| Formula | Theory | Remark | Work of interfacial separation [J/m²] |
|---|---|---|---|
| hexagonal MoSe2(0001) with a cubic BeS(110) overlayer, lattice match 2 | ML-r²SCAN+rVV10 | this method failed a lab check | 0.26 |
| tetragonal AuI(001) with a rhombohedral CaCN2(01-12) overlayer | ML-r²SCAN+rVV10 | this method failed a lab check | 0.24 |